Estimated by a model fitted to DFT

Mo2N(001)/PtGe2(110) interface; surrogate r²SCAN+rVV10; W_sep: 2.61 J m-2
Fm-3m NaH(100) on I41/a SrWO4(101); surrogate r²SCAN+rVV10; W_sep: 0.5 J m-2
HfC(100)/InP(110) interface; surrogate r²SCAN+rVV10 (remark: this method failed a lab check: work of separation); W_sep: 0.97 J m-2
P-62m CaAgAs(10-10) on P63/mmc SrCuAs(0001); surrogate r²SCAN+rVV10; W_sep: 1.7 J m-2
FeNi3(111)/V(110) interface; surrogate r²SCAN+rVV10; W_sep: 5.55 J m-2
Ti5Al2C3(0001)/ZrB12(111) interface; surrogate r²SCAN+rVV10; W_sep: 8.3 J m-2
YCo5(11-21)/VNi3(101) interface; surrogate r²SCAN+rVV10; W_sep: 4.64 J m-2
Ru(10-11)/tetragonal MoO2(101) interface; surrogate r²SCAN+rVV10; W_sep: 3.16 J m-2
monoclinic HfO2(111)/BiOBr(001) interface; surrogate r²SCAN+rVV10; W_sep: 0.29 J m-2
Ta2C(01−12)/AgMg(110) interface; surrogate r²SCAN+rVV10 (remark: this method has passed no lab check, and failed one on pairs that react); W_sep: 2.41 J m-2
HfRu(111)/RbO(001) interface; surrogate r²SCAN+rVV10 (remark: this method failed a lab check: work of separation); W_sep: 0.46 J m-2
monoclinic MoO2(10-1)/Cs(110) interface; surrogate r²SCAN+rVV10; W_sep: 1.43 J m-2
TaRu(110)/TaIr3(111) interface; surrogate r²SCAN+rVV10; W_sep: 5.56 J m-2
Cu(110)/NbGe2(10-10) interface; surrogate r²SCAN+rVV10; W_sep: 2.77 J m-2
Re-ended ReB2(0001)/Sr(001) interface; surrogate r²SCAN+rVV10 (remark: this method has passed no lab check, and failed one on pairs that react); W_sep: 1.91 J m-2
P4/mmm FePt(101) on Pm-3m Ba3SnO(110); surrogate r²SCAN+rVV10; W_sep: 1.13 J m-2